According to ML-DFT-r2SCAN, a (311)-oriented cubic ScZn2 surface (space group Fd-3m) has a surface energy of 1.5 J/m².

At the ML-r²SCAN+rVV10 level, the (010) surface of RuAuIn6 (space group C2/m) shows a surface energy of 1.0 J/m².

At the ML-DFT-r2SCAN level, a (31-1)-oriented monoclinic La6MgRu2 surface (space group C2/m) shows a surface energy of 0.7 J/m².

According to ML-r²SCAN+rVV10, the (0001) surface of Al14Sb17 (space group R3m) has a surface energy of 0.6 J/m².

According to ML-DFT-r2SCAN, a (110)-oriented tetragonal MgBeSn2P4 surface (space group I-4) has a surface energy of 0.9 J/m².

At the ML-DFT-r2SCAN level, a (221)-oriented cubic MgMoCoZn surface (space group F-43m) shows a surface energy of 1.6 J/m².

At the ML-DFT-r2SCAN level, a (01-18)-oriented rhombohedral Mg8Al8BiAs7S8 surface (space group R3m) shows a surface energy of 0.7 J/m².

According to ML-DFT-r2SCAN, the (110) surface of Mg6Cu13B8O12 (space group P-1) has a surface energy of 1.1 J/m².

At the ML-DFT-r2SCAN level, the (221) surface of LaTe3 (space group C222) shows a surface energy of 0.3 J/m².

At the ML-DFT-r2SCAN level, the (100) surface of ScAg2Te2 (space group P4/nmm) shows a surface energy of 0.3 J/m².

At the ML-DFT-r2SCAN level, a (20-21)-oriented hexagonal ScZr2Zn6 surface (space group P6/mmm) shows a surface energy of 1.6 J/m².

At the ML-DFT-PBEsol level, a (011)-oriented monoclinic Ti2SiN4 surface (space group P2_1/c) shows a surface energy of 1.5 J/m².